crystal, method, valence offset (film less substrate) [eV]
TiO2(110) [P42/mnm] covered by tetragonal ZnSnP2(100), ML-r²SCAN+rVV10 with HSE06 band edges, 2.41
Pnma CaZrO3(010) on Pnma LaYO3(001), ML-r²SCAN+rVV10 with HSE06 band edges, -0.60